Rough figures, taken from calculations and perturbed at random

ferroelectric orthorhombic HfO2, Si_Hf substitutional defect and substitutional Ti on the Hf site side by side by approximate HSE06 → binding energy (positive if they attract) (Fermi level at mid-gap) 0.25 eV
wurtzite GaN, carbon in place of one gallium atom paired with interstitial hydrogen by approximate HSE06 → E(+2/0) − E_VBM 2.62 eV
4H-SiC, N atom at an interstitial site paired with interstitial O by approximate HSE06 (remark: N_i–O_i can rearrange into a lower defect; at or just beyond a band edge in HSE06) → position of the -1/-3 level above the VBM 3.58 eV
bixbyite In2O3, complex of N in place of one O atom and a F atom at an interstitial site by approximate HSE06 (remark: N_O–F_i(0) can rearrange into a lower defect; the host may rearrange around N_O–F_i(0); N_O–F_i can rearrange into a lower defect) → transition level below conduction band (0/-1) 0.02 eV
α-Al2O3, N_O-Si_Al complex by approximate HSE06 → fixed-charge binding energy for N_O(-1) + Si_Al(-1) → N_O–Si_Al(-2) 0.44 eV
Hf0.5Zr0.5O2 in hafnia's polar orthorhombic form, with Hf and Zr in alternate (001) planes, single C atom replacing O with N substituting for O as its nearest neighbour by approximate HSE06 (remark: a level of C_O–N_O may be missing) → binding energy for all-neutral constituents 2.81 eV
silicon, 1NN complex of Bi occupying one Si site with interstitial Si by approximate HSE06 → energy released by the reaction Bi_Si(+1) + Si_i(-1) → Bi_Si–Si_i(0) 0.54 eV
alpha-quartz SiO2 (P3221), N on O's site next to interstitial Na by approximate HSE06 → pair binding energy for a Fermi level at the valence band's top -1.02 eV
wurtzite AlN (P63mc), Si atom occupying an Al site by approximate HSE06 → location of ε(+1/-1) above the valence band edge 5.74 eV
monoclinic ZrO2, complex of La replacing a Zr atom and Sr on the Zr site by approximate HSE06 (remark: the host may rearrange around La_Zr–Sr_Zr(0); the host may rearrange around La_Zr(+2); the host may rearrange around Sr_Zr(+2)) → equilibrium binding energy at the host's own trapped hole's level 0.15 eV
ZB InP, P occupying one In site as a nearest neighbour of O substituting for P by approximate HSE06 → binding energy (Fermi level at the conduction band's bottom) 2.1 eV
diamond, P on C's site next to Sn on C's site by approximate HSE06 → binding energy of the complex formed via P_C(+1) + Sn_C(0) → P_C–Sn_C(+1) -2.61 eV
beta-Ga2O3 (C2/m), Al on Ga's site next to Si on Ga's site by approximate HSE06 → binding energy (positive if they attract) (Fermi level at mid-gap) -0.19 eV
β-Si3N4, Ti_Si-V_Si complex by approximate HSE06 (remark: the host may rearrange around Ti_Si–v_Si(-2); Ti_Si–v_Si can rearrange into a lower defect; v_Si can rearrange into a lower defect) → reaction energy gain for Ti_Si(0) + v_Si(-2) → Ti_Si–v_Si(-2) 0.38 eV
bixbyite Sc2O3, N occupying one O site with the Zr_Sc substitutional defect as its nearest neighbour by approximate HSE06 → position of the +1/0 level above the VBM 2.11 eV
GaP (F-43m), Ca migration by the vacancy mechanism, zinc-blende, on Ga's site, paired with a vacancy of Ga, charge -4 by approximate r2SCAN (remark: The guest and the vacancy have formal charges of one sign, so they may repel, and be kept together only by the definition; The r2SCAN search in 216 sites also met a path whose top is at only about 1.9 eV) → migration barrier (in all three dimensions) 2.27 eV